# Values estimated by a neural network for possibly hypothetical materials

When AgGa4InTe8 (space group No. 5) is calculated with ML-r²SCAN+rVV10, the effective mass (holes) is 0.55 m₀.
When NaNpO6Sr3 (space group No. 167) is calculated with ML-DFT-r2SCAN, the CBM effective mass is 20.1 m₀.
We ran ML-DFT-HSE06 on Ba3SnTe (space group No. 62) and found that its electronic contribution to the dielectric constant is 10.9.
When the (20-1) surface of Cu2VO2(AsO4) (space group C2/m) is calculated with ML-DFT-r2SCAN, the surface energy is 0.31 J/m^2.
When O migration by the vacancy mechanism in Ba2VO4 (space group Cm) (charge: -2, path: the easiest) is calculated with ML-r²SCAN+U on a learned potential's paths, the diffusion barrier is 0.55 eV.
We ran ML-r²SCAN+rVV10 on a Ti(0001) coating on Si2N2O(110) (remark: this method failed a lab check) and found that its work of separation is 3.18 J/m^2.
When KF(100) grown on In2O3(100) is calculated with ML-r²SCAN+rVV10 with HSE06 band edges, the valence band offset (KF relative to In2O3) is -1.97 eV.
When the In0.1875Al0.25Ga0.5625As/Si1−xGex (x = 0.28125) heterojunction, coherently strained to (001)-oriented Si0.75Ge0.25 is calculated with ML-HSE06+SOC (remark: this method failed a lab check), the valence band offset (In0.1875Al0.25Ga0.5625As relative to Si0.71875Ge0.28125) is 0.16 eV.
We ran ML-DFT-r2SCAN on SiNOH glass (atomic ratio Si:N:O:H = 19:40:7:34, 2.206 g/cm3) (remark: a learned potential made the glass) and found that its static dielectric constant ε_0 is 5.25.
We ran ML-RPBE on the (0001) surface of CHf (space group No. 187) and found that its energy of hydrogen adsorption with the revised Perdew–Burke–Ernzerhof (RPBE) functional is -1.16 eV.
We ran ML-r²SCAN on a learned potential's paths on Be_i migration in As5BeGaSr3 (space group No. 124) (path: the easiest) and found that its diffusion barrier is 0.51 eV.
We ran ML-DFT-HSE06 on Ca2La3Nb3O14 (space group No. 4) and found that its predicted band gap is 4.74 eV.
We ran ML-r²SCAN+rVV10 on a Pt3Sn(111) coating on Sr-terminated SrMoO3(001) (remark: this method failed a lab check) and found that its work of separation is 1.57 J/m^2.
When R-3m AgInO2(01-12) on P-4m2 InGaP2(112) [zincblende (110)] is calculated with ML-r²SCAN+rVV10 (remark: this method failed a lab check), the work of separation is 1.03 J/m^2.
When a pair of Pd_Zn and Zn_Pd antisite defects in AgPd5Zn4 (space group No. 123) (charge: 0) is calculated with ML-DFT-r2SCAN, the close anti-site pair energy is 0.81 eV.
When SrZr3C2N2 (space group R3) is calculated with ML-DFT-r2SCAN, the bulk modulus B is 185 GPa.
When an isolated Te solute atom in Ag (space group No. 194) is calculated with ML-DFT-r2SCAN, the solution enthalpy referenced to the pure solute element is 0.21 eV.
When the β-AlxIn1−xGaO3 (x = 0.75)/β-(AlxGa1−x)2O3 (x = 0.625) heterojunction, coherently strained to (010)-oriented β-Al0.25In0.25Ga1.5O3 is calculated with an ML model of a dielectric-dependent hybrid+SOC (remark: this method failed a lab check), the valence band offset (β-Al0.75In0.25GaO3 relative to β-Al1.25Ga0.75O3) is 0.08 eV.
We ran ML-DFT-r2SCAN on MgSiZn (space group No. 216) and found that its resistivity ρ at 300 K is 37.6 μΩ cm.
We ran ML-DFT-r2SCAN on the (0 1 0) surface of Ca3FeN3 (space group No. 63) and found that its E_vac − E_VBM is 2.56 eV.
We ran ML-r²SCAN+rVV10 on InPd2Zn (space group No. 225) and found that its bulk modulus B is 154 GPa.
When Pr on K's site in KBH4 (space group P42/nmc) is calculated with ML-r²SCAN with HSE06 band edges (remark: further charges may be stable; 4f levels left out), the (0/+) level relative to the valence band maximum is 6.08 eV.
We ran ML-r²SCAN with HSE06 band edges on a Cl substitutional on O (Cl_O) in Li8Nb7O24Ta (space group No. 146) (remark: further charges may be stable) and found that its (0/+) level relative to the valence band maximum is 4.31 eV.
When BiO4P (space group No. 63) is calculated with ML-DFT-r2SCAN, the static relative permittivity is 31.4.